Machine-learning estimates, not calculations

At the ML-estimated r2SCAN+rVV10 level, Fm-3m ErAs(100) on Ama2 Sr2SnS4(100) (remark: this method failed a lab check: work of separation) shows an ideal work of separation of 0.53 J/m^2.
At the ML-estimated r2SCAN+rVV10 level, RuAl(110) [Pm-3m] on top of SiTe2(10-10) [P-3m1] shows an ideal work of separation of 2.23 J/m^2.
According to ML-estimated r2SCAN+rVV10, P212121 Ag2SiO3(011) on Pnnm PtO2(100) has an ideal work of separation of 1.75 J/m^2.
At the ML-estimated r2SCAN+rVV10 level, Zn(0001) on IrO2(110) (rutile structure) (remark: this method has passed no lab check, and failed one on pairs that react) shows an ideal work of separation of 2.1 J/m^2.
At the ML-estimated r2SCAN+rVV10 level, TmN(100) [Fm-3m] on top of La2Sn2O7(100) [Fd-3m] shows an ideal work of separation of 1.13 J/m^2.
According to ML-estimated r2SCAN+rVV10, P63/mmc Ru(10-10) on P63/mmc Ti2AlC(0001) has an ideal work of separation of 5.9 J/m^2.
At the ML-estimated r2SCAN+rVV10 level, RuAl(110) on LaB6(111) (calcium hexaboride structure) (remark: this method has passed no lab check, and failed one on pairs that react) shows an ideal work of separation of 2.6 J/m^2.
At the ML-estimated r2SCAN+rVV10 level, NiSi2(111) [Fm-3m] on top of TaAs2(20-1) [C2/m] shows an ideal work of separation of 1.75 J/m^2.
At the ML-estimated r2SCAN+rVV10 level, the Ir(111)–LiF(001) interface (remark: this method failed a lab check: a work of adhesion's change between two substrates) shows an ideal work of separation of 0.47 J/m^2.
At the ML-estimated r2SCAN+rVV10 level, Hf2Ge(211) [I4/mcm] on top of Ho(0001) [P63/mmc] shows an ideal work of separation of 2.82 J/m^2.
At the ML-estimated r2SCAN+rVV10 level, Pt2Te3(0001) [R-3m] on top of CuAl2(101) [I4/mcm] shows an ideal work of separation of 0.78 J/m^2.
At the ML-estimated r2SCAN+rVV10 level, Sr3BiN(110) [Pm-3m] on top of ZrO2(110) [Pca21] shows an ideal work of separation of 1.58 J/m^2.
At the ML-estimated r2SCAN+rVV10 level, Fm-3m Mg2Ge(110) on F-43m AlSb(100) shows an ideal work of separation of 1.17 J/m^2.
At the ML-estimated r2SCAN+rVV10 level, the Pd(001)–diamond-type C(111) interface (remark: this method failed its lab check) shows an ideal work of separation of 2.19 J/m^2.
At the ML-estimated r2SCAN+rVV10 level, the Pd(111)–Ta-ended ε-TaN-type TaN(0001) interface (remark: this method has passed no lab check, and failed one on pairs that react) shows an ideal work of separation of 5.67 J/m^2.
At the ML-estimated r2SCAN+rVV10 level, MgAl2C2(0001) [P-3m1] on top of MgAl2O4(111) [Fd-3m] shows an ideal work of separation of 2.02 J/m^2.
According to ML-estimated r2SCAN+rVV10, C2/m Gd3BiO3(100) on Fm-3m LiF(100) has an ideal work of separation of 0.49 J/m^2.
At the ML-estimated r2SCAN+rVV10 level, Sn(101) [I41/amd] on top of CaCO3(0001) [R-3c] (remark: this method failed a lab check: work of separation) shows an ideal work of separation of 0.36 J/m^2.
According to ML-estimated r2SCAN+rVV10, MoO2(101) [P42/mnm] on top of ZrS3(001) [P21/m] (remark: this method failed a lab check: work of separation) has an ideal work of separation of 0.7 J/m^2.
According to ML-estimated r2SCAN+rVV10, V3Sb(111) [Pm-3n] on top of Ge4As2Te7(0001) [R-3m] (remark: this method failed a lab check: work of separation) has an ideal work of separation of 2.76 J/m^2.
At the ML-estimated r2SCAN+rVV10 level, NbIr(110) [P4/mmm] on top of Ba2ZnN2(101) [I4/mmm] (remark: this method failed a lab check: work of separation) shows an ideal work of separation of 1.94 J/m^2.
At the ML-estimated r2SCAN+rVV10 level, Nb3B4(001) [Immm] on top of La2O3(0001) [P-3m1] (remark: this method failed a lab check: work of separation) shows an ideal work of separation of 2.19 J/m^2.
According to ML-estimated r2SCAN+rVV10, FeAs2(010) [Pnnm] on top of TiO2(101) [I41/amd] has an ideal work of separation of 0.49 J/m^2.
At the ML-estimated r2SCAN+rVV10 level, Ta2B(101) [I4/mcm] on top of VRh3(100) [Pm-3m] shows an ideal work of separation of 5.07 J/m^2.
According to ML-estimated r2SCAN+rVV10, HfSi2(010) [Cmcm] on top of SrF2(111) [Fm-3m] (remark: this method failed a lab check: work of separation) has an ideal work of separation of 0.84 J/m^2.
At the ML-estimated r2SCAN+rVV10 level, Fm-3m NbC(100) on I-42d ZnSiAs2(100) (remark: this method failed a lab check: work of separation) shows an ideal work of separation of 0.68 J/m^2.
According to ML-estimated r2SCAN+rVV10, Fe3Al2Si4(010) [Cmcm] on top of YZn(110) [Pm-3m] has an ideal work of separation of 3.15 J/m^2.
According to ML-estimated r2SCAN+rVV10, YZn(100) [Pm-3m] on top of Nb6C5(11-1) [C2/m] has an ideal work of separation of 3.37 J/m^2.
At the ML-estimated r2SCAN+rVV10 level, Na2O(111) [Fm-3m] on top of Er2O2Se(0001) [P-3m1] shows an ideal work of separation of 0.91 J/m^2.
According to ML-estimated r2SCAN+rVV10, ThTe(111) [Pm-3m] on top of Cu2GeTe3(121) [Imm2] has an ideal work of separation of 2.88 J/m^2.
According to ML-estimated r2SCAN+rVV10, ScPO4(110) [I41/amd] on top of MgV2O6(001) [C2/m] has an ideal work of separation of 1.06 J/m^2.
At the ML-estimated r2SCAN+rVV10 level, Ac(100) [Fm-3m] on top of NiSi(011) [Pnma] shows an ideal work of separation of 2.76 J/m^2.